Neural-network predictions for possibly hypothetical materials.

Calculations on bilayer Re3Se4Cl with ML-r²SCAN+rVV10 (remark: this method failed a lab check) yield a separation work of 0.34 J/m2.
With ML-r²SCAN+rVV10, we obtain for a Br3 O9 Y1(100) slab (P2₁/c) (from the bulk band edges) an IP of 8.1 eV.
Calculations on CuInTiTe3 (P-6) with ML-r²SCAN+rVV10 yield a G-modulus of 20 GPa.
Calculations on a-ZrO₂ with a Co₃Sc metal gate, with 7 interfacial O atoms per nm² with ML-DFT (r2SCAN) (remark: a learned potential made the glass) yield a W_sep (unrelaxed) of 3.8 J/m2.
With ML-DFT-PBEsol, we obtain for As1 C1 Th2 (I-42d) a K_0 of 115 GPa.
Calculations on the Hf₂Ni–AlGaSb₂ (001) interface with ML-r²SCAN with HSE06 band edges (remark: this method failed a lab check) yield a Φ_Bn of 0.5 eV.
With ML-DFT (r2SCAN), we obtain for GdO₂ (gadolinium oxide) (P2₁/c) (remark: without LO-TO splitting) a highest-frequency Γ mode without LO–TO splitting of 844 cm⁻¹.
Calculations on Ra7Zn3O10 (Cmmm) with ML-HSE06 with spin-orbit coupling where it matters, over all directions yield an electron band mass of 0.4 m0.
With ML-DFT (r2SCAN), we obtain for Sr₆In₂N (strontium indium nitride) (P-1) a plasma energy of 1.8 eV.
Calculations on amorphous La43Ta32Hf13Si12 oxynitride with 47% N with ML-r²SCAN+rVV10 (remark: a learned potential made the glass) yield a density ρ of 7.3 g cm⁻³.
With ML-DFT (r2SCAN), we obtain for intermetallic Rh₄InSn₃ (Pmm2) a plasma energy of 4.7 eV.
With ML-DFT (r2SCAN), we obtain for an intermetallic Y₂CdSn₃(133) slab (Cmmm) a work function φ of 3.8 eV.
With ML-r²SCAN+rVV10 with HSE06 band edges, we obtain for a film of strontium (001) on zinc fluoride (110) (rutile structure) a Φ_Bn of 0.4 eV.
Calculations on In₄LiFeCl₈ (indium lithium iron chloride) (Cmmm) with ML-hybrid DFT (HSE06) yield a predicted band-gap energy of 1.6 eV.
With ML-DFT (r2SCAN), we obtain for a H interstitial in cubic diamond (carbon) (remark: further charges may be stable) a trap level E_t − E_v (0/+) of 1.3 eV.
With ML-r²SCAN+rVV10 with HSE06 band edges, we obtain for Ag(001) on SnO2(110) (rutile structure) a Φ_Bn of -0.3 eV.